# ML estimates for known or invented materials

When the (10-2) face of Hf2CuO5 (P2_1) is calculated with ML-DFT (r2SCAN), the ionization energy is 6.06 eV.
We ran ML-DFT (r2SCAN) on a neutral O vacancy defect (v_{O}) in Os2Hg2O7 (Fd-3m) (O-rich) and found that its defect formation energy is 1.65 eV.
We ran ML-DFT (r2SCAN) on AgCr2MnTi2Y2 (R-3m) and found that its bulk modulus is 71 GPa.
When V2Ni8As (C2/m) is calculated with ML-DFT (r2SCAN), the estimated band gap is 0.00 eV.